Calculated results with some random noise added

A V_O vacancy beside tantalum at a zirconium site in monoclinic ZrO2 was studied in approximate HSE06, where its binding energy (positive if they attract) (Ta_Zr(+1) + v_O(+1) → Ta_Zr–v_O(+2)) equals 0.42 eV. Substitutional fluorine on the oxygen sublattice next to germanium at an yttrium site in cubic Y2O3 was studied in approximate HSE06, where its energy released by the reaction F_O(-1) + Ge_Y(-1) → F_O–Ge_Y(-2) equals 1.44 eV. Within approximate HSE06, the B_Si-Ge_Si complex in diamond cubic Si in Fd-3m is found to have a binding energy when E_F lies at the conduction band's bottom of 0.09 eV. The F_O-Hf_In pair in bixbyite In2O3 in Ia-3 was studied in approximate HSE06, where its binding energy (positive if they attract) (Fermi level at the conduction band's bottom) equals -1.02 eV.